Estimated by a model fitted to DFT

| Crystal | Functional | Remark | Work of separation [J/m²] |
|---|---|---|---|
| Mo₃B₂ (100) on top of niobium (110) | surrogate r2SCAN+rVV10 | - | 5.24 |
| BaPd (010) on top of rhodium (110) | surrogate r2SCAN+rVV10 | - | 2.14 |
| dicobalt silicide (100) on top of IrGe (011) | surrogate r2SCAN+rVV10 | - | 3.56 |
| lanthanum tristannide (111) on top of iron diarsenide (001) | surrogate r2SCAN+rVV10 | this method failed a lab check: work of separation | 1.77 |
| Fm-3m Au(110) on Fm-3m Rb2Se(110) | surrogate r2SCAN+rVV10 | this method failed a lab check: work of separation | 1.02 |
| NdHg (110) on top of VNi₃ (101) | surrogate r2SCAN+rVV10 | - | 3.4 |
| zirconium diboride (112̄0) on top of palladium monosilicide (011) | surrogate r2SCAN+rVV10 | - | 3.9 |
| titanium nitride (100) on top of Cu₆Sn₅ (110) | surrogate r2SCAN+rVV10 | - | 1.25 |
| niobium arsenide (101) on top of lanthanum oxyfluoride (101) | surrogate r2SCAN+rVV10 | this method failed a lab check: work of separation | 0.98 |
| C2/m Hf2Te(100) on R-3 ZnTiO3(10-14) | surrogate r2SCAN+rVV10 | this method failed a lab check: work of separation | 1.7 |
| zinc gallium telluride (100) on top of thorium oxytelluride (001) | surrogate r2SCAN+rVV10 | - | 0.21 |
| copper (111) on top of CaIr₂P₂ (0001) | surrogate r2SCAN+rVV10 | this method failed a lab check: work of separation | 2.39 |
| iron platinum (101) on top of LaMg₃ (100) | surrogate r2SCAN+rVV10 | - | 3.03 |
| hafnium pentatelluride (010) on top of Li₂CeP₂ (0001) | surrogate r2SCAN+rVV10 | this method failed a lab check: work of separation | 0.33 |
| Pm-3m ScAl3(110) on Fm-3m CaO(100) | surrogate r2SCAN+rVV10 | this method failed a lab check: work of separation | 0.95 |
| I4/mmm Pt2Si(101) on P21/m TaSe3(001) | surrogate r2SCAN+rVV10 | - | 1.09 |
| Fm-3m InTe(111) on R-3m RbTbSe2(0001) | surrogate r2SCAN+rVV10 | this method failed a lab check: work of separation | 0.43 |
| P4/mmm NbIr(100) on R-3c LaCuO3(01-12) | surrogate r2SCAN+rVV10 | - | 6.77 |
| Co₂FeAl (110) on top of lead telluride (110) | surrogate r2SCAN+rVV10 | this method failed a lab check: work of separation | 1.45 |
| CdZnTe₂ (100) [zincblende (110)] on top of OsAl₂ (001) | surrogate r2SCAN+rVV10 | - | 0.92 |
| Sr(111) on Mg-ended MgB2(0001) (aluminium diboride structure) | surrogate r2SCAN+rVV10 | this method has passed no lab check, and failed one on pairs that react | 1.12 |
| hafnium dihydride (112) on top of rubidium tetrafluoroaluminate (100) | surrogate r2SCAN+rVV10 | this method failed a lab check: work of separation | 0.8 |
| indium (101) on top of Ba₂NF (011̄2) | surrogate r2SCAN+rVV10 | this method failed a lab check: work of separation | 0.58 |
| NdZn (100) on top of SrSn (001) | surrogate r2SCAN+rVV10 | - | 1.46 |